ML estimates for known or invented materials (not first-principles results)

Calculations on rhombohedral Na2HfI6 (space group R-3, #148) with ML-r²SCAN+rVV10 yield an estimated VBM–CBM gap of 2.57 eV.
Calculations on Rh2ZnAl (space group Fm-3m) with ML-DFT-r2SCAN yield an unscreened plasma frequency of 6.21 eV.
With ML-DFT-r2SCAN, we obtain for Sr5MgGa4 (space group P4/mmm) a shear modulus μ of 20.3 GPa.
Calculations on a-La70Y30 with ML-DFT-r2SCAN (remark: a learned potential made the glass) yield a density (d) of 5.69 g/cc.
Calculations on In0.3125Al0.1875Ga0.5P/Al0.875Ga0.125As0.5625P0.4375 on Ge0.875Sn0.125(001) with ML-HSE06+SOC (remark: this method failed a lab check) yield a VBM of In0.3125Al0.1875Ga0.5P relative to Al0.875Ga0.125As0.5625P0.4375 of 0.11 eV.
With ML-HSE06+SOC, we obtain for In0.6875Ga0.3125As/In0.625Ga0.375As0.5625P0.4375 on GaAs(110) (remark: this method failed a lab check) a VBM of In0.6875Ga0.3125As relative to In0.625Ga0.375As0.5625P0.4375 of 0.28 eV.
Calculations on Na2Co3In (space group R-3m) with ML-DFT-r2SCAN yield a shear modulus μ of 30.0 GPa.
Calculations on HfB2 deposited on H-terminated diamond(001) with ML-r²SCAN with HSE06 band edges (remark: this method failed a lab check) yield a Schottky barrier height for electrons of 4.87 eV.
Calculations on LaS deposited on Si(110), with Cl segregation with ML-DFT-r2SCAN yield an interfacial energy γ of 0.40 J m⁻².
Calculations on trigonal CaZn2As2(0001)/tetragonal SnF4(001) with ML-r²SCAN+rVV10 (remark: this method failed a lab check) yield an ideal work of separation (W_sep) of 0.41 J m⁻².
With ML-DFT-HSE06, we obtain for the (001) surface of Sr2ZrO4 (space group P21/c) (from the bulk band edges) an ionization energy of 5.17 eV.
With ML-DFT-HSE06, we obtain for v_Te in hexagonal Rb2Te2 (space group P63/mmc, #194) (remark: further charges may be stable) an acceptor ionization energy (-1/0) of 1.46 eV.
Calculations on BiGa2RuO8 (space group Cmmm) (at 300 K) with ML-DFT-r2SCAN yield an isotopically pure κph of 14.2 W m-1 K-1.
With an ML model of a dielectric-dependent hybrid+SOC, we obtain for the interface of K0.5Na0.5TaO3 with LaAl0.5Y0.5O3 on a (001) LSAT substrate (remark: this method failed a lab check) a CBM of LaAl0.5Y0.5O3 relative to K0.5Na0.5TaO3 of 2.93 eV.
With ML-r²SCAN+U, we obtain for trigonal Sr2Cu2FeF11 (space group P32, #145) an E_form of -2.96 eV atom⁻¹.
With an ML model of the study of adsorption in HSE06 (starting from r²SCAN's structures), we obtain for the (-213) surface of AgCu7 (space group P1) a hybrid-DFT (HSE06) adsorption energy for *H of -0.30 eV.
With ML-DFT-r2SCAN, we obtain for the (010) surface of BaCuF4 (space group Cmc21) an ionization energy of 6.21 eV.
Calculations on a neutral N vacancy in Hf6ON2 (space group P42/mnm) (N-rich) with ML-DFT-r2SCAN yield an E_form of 3.91 eV.
With ML-RPBE, we obtain for a (110)-oriented tetragonal Fe2MoIn surface (space group P4/mmm, #123) an Ead of H using RPBE of -0.51 eV.
With ML-DFT-r2SCAN, we obtain for Ru in dilute solid solution in fcc Ag a solution enthalpy referenced to the pure solute element of 2.03 eV.
Calculations on the interface between Ba(110) and ThO2(111) with ML-r²SCAN+rVV10 with HSE06 band edges yield a Schottky barrier height for electrons of 1.00 eV.
Calculations on monoclinic RuAu3P3 (space group Pm, #6) with ML-DFT-r2SCAN yield an intraband plasma energy at the r2SCAN level of 3.35 eV.
With ML-r²SCAN+D3, we obtain for non-crystalline Ge11Si19As4Te66 (at.%) (remark: a learned potential made the glass) an estimated band gap Eg excluding band-tail states of 1.13 eV.
With ML-HSE06+SOC, we obtain for In0.75Al0.25As/MgSe0.3125Te0.6875 on InSb(110) (remark: this method failed a lab check) a CBM of MgSe0.3125Te0.6875 relative to In0.75Al0.25As of 1.59 eV.
With ML-HSE06, on the structure from r²SCAN, we obtain for monoclinic CaMg3S4 (space group Pm, #6) an electronic contribution to the relative permittivity at the HSE06 level of 4.02.
Calculations on Si0.1875Ge0.75Sn0.0625/Si0.375Ge0.625 on Si0.75Ge0.25(001) with ML-HSE06+SOC (remark: this method failed a lab check) yield a VBM of Si0.1875Ge0.75Sn0.0625 relative to Si0.375Ge0.625 of 0.34 eV.
Calculations on Nb_Ti in orthorhombic ZnTiO3 (space group Pbca, #61) with ML-r²SCAN with HSE06 band edges (remark: further charges may be stable) yield an E(0/+1) - E_VBM of 3.90 eV.
With ML-r²SCAN+rVV10 with HSE06 band edges, we obtain for Fm-3m TiN(100) on Pm-3m ScGaO3(110) (remark: this method failed a lab check) a Schottky barrier height for electrons of 0.54 eV.
With ML-DFT-r2SCAN, we obtain for a (110)-oriented tetragonal HoAsO4 surface (space group I41/amd, #141) (from the bulk band edges) (remark: 4f levels left out) an ionization energy of 8.50 eV.
With ML-r²SCAN with HSE06 band edges, we obtain for H_i in cubic Cd3BeSe4 (space group P-43m, #215) (growth conditions most conducive to defect formation) (remark: further charges may be stable) a formation energy (EF = Eg/2) of 1.61 eV.
Calculations on hexagonal Sc5Ti8AlZn18Si4 (space group P6/m, #175) with ML-DFT-r2SCAN yield an estimated VBM–CBM gap of 0.00 eV.
Calculations on H_i migration in trigonal Mn6H (space group P-31c, #163) (path: the easiest) with ML-r²SCAN on a learned potential's paths yield an activation barrier for hopping of 0.65 eV.